Estimated by a model fitted to DFT

- α-Al2O3, empty Al lattice site and a single S atom replacing O side by side: ML-predicted HSE06 stabilization energy of the pair in S_O(+2) + v_Al(-1) → S_O–v_Al(+1) 5.64 eV
- monoclinic hafnia in P2₁/c, lutetium replacing hafnium complexed with the vanadium interstitial: surrogate HSE06 hybrid DFT complex binding energy (energy cost of separating the pair) for Lu_Hf⁻ + vanadiumᵢ³⁺ → (Lu_Hf-vanadiumᵢ)²⁺ 0.93 eV
- diamond-cubic Ge in Fd-3m, Bi on Ge's site next to Te on Ge's site: estimated HSE06 binding energy in the neutral charge state 0.33 eV
- silicon, Cu_i defect as a nearest neighbour of the Mn interstitial: ML-HSE06 binding energy associated with Cu_i(0) + Mn_i(0) → Cu_i–Mn_i(0) 0.87 eV
- 2H-MoS2 in P63/mmc, Al atom occupying a Mo site next to Fe on the Mo site: ML-estimated HSE06 binding energy (positive if they attract) (Al_Mo(-2) + Fe_Mo(0) → Al_Mo–Fe_Mo(-2)) -0.06 eV
- alpha-quartz SiO2 in P3221, boron at a silicon site next to substitutional scandium on the silicon sublattice: ML-predicted HSE06 complex binding energy with E_F at the valence band's top 1.3 eV
- w-AlN, Mn_Al-Ti_Al pair: estimated HSE06 binding energy of the neutral pair 2.04 eV
- wurtzite GaN, N_i interstitial paired with a Ni_i interstitial: ML-estimated HSE06 binding energy (positive if they attract) (N_i(-1) + Ni_i(0) → N_i–Ni_i(-1)) 0.97 eV
- quartz-type GeO2, complex of substitutional beryllium on the germanium sublattice and beryllium at a germanium site: ML-predicted HSE06 binding energy (attraction positive) for Be_Ge(-1) + Be_Ge(0) → Be_Ge–Be_Ge(-1) 1.72 eV
- zinc-blende GaAs in F-43m, Sc on Ga's site next to interstitial Li: ML-HSE06 Fermi-level-dependent binding energy at the valence band's top 0.07 eV
- zinc-blende InP, single Ga atom replacing P directly beside O occupying one P site: ML-HSE06 binding energy of the complex formed via Ga_P(0) + O_P(+1) → Ga_P–O_P(+1) 0.46 eV
- HfZrO4 in Pc, Sc at a site normally held by Hf next to the Fe-on-Hf substitution, an ordered alloy: ML-estimated HSE06 pair binding energy at total charge -5 -0.45 eV